crystal, symmetry, method, remark, result
(10-11) Hg3PF6 surface, #162, ML-r²SCAN+rVV10, -, surface energy 0.32 J/m2
"ZnCdSe (Zn content 81.25%)–In0.25Al0.75As0.75P0.25 heterointerface, coherently strained to (001)-oriented GaAs", -, ML-HSE06 + spin-orbit coupling, this method failed a lab check, electron barrier from the first layer into the second 0.32 eV